Neural-network predictions (not calculations)

Al_Zn in Ag2CdGa2S8Zn3 in P1, #1 (in the growth limit that most favours this defect) was studied in ML-r2SCAN with HSE06 band edges (remark: further charges may be stable), where its E_form at the VBM (q = +1) equals -1.2 eV.
S10Sn7 in R-3m, #166 was studied in ML-r2SCAN+rVV10, where its volume-normalised absorption cross-section of a small spherical particle in water over 400–700 nm equals 7.0 μm²/μm³.
Within ML-r2SCAN+rVV10, SrSn(010) on top of BaTe3(001) is found to have a shortest nearest-neighbor distance across the interface of 3.0 angstrom.
Within ML-r²SCAN, Ge3In5 in P-3m1, #164 is found to have an ε_2 at 1.5 eV excluding the intraband (Drude) term of 46.
S4TaTl3 in I-43m, #217 (at T = 300 K) was studied in ML-r2SCAN+rVV10, where its off-diagonal contribution to lattice thermal conductivity in percent equals 33.
Within ML-r²SCAN, Y3Ti2Cr6Ga4C5 in P3m1 is found to have an ε_2 at 5 eV excluding the intraband (Drude) term of 11.
Cd8Pt3Zr in R-3m, #166 was studied in ML-r2SCAN+rVV10, where its spin-orbit-corrected formation energy per atom equals -0.3 eV per atom.
Within ML-r²SCAN, PtRh4Zn in Cm, #8 is found to have an ε_2 at 0.75 eV excluding the intraband (Drude) term of 124.
CaHfRhZn in F-43m, #216 was studied in ML-r²SCAN, where its lowest-energy plasmon equals 13 eV.
NaO2Tl in P63/mmc, #194 was studied in ML-r2SCANh, where its mass density equals 8.0 g/cc.
Within ML-r2SCAN+rVV10, AuLaSSrTe2 in Cmcm, #63 is found to have a mass density of 6.8 g/cc.
Within ML-r²SCAN, Au9CuIn2 in P4/mmm, #123 is found to have a C13 of 130 GPa.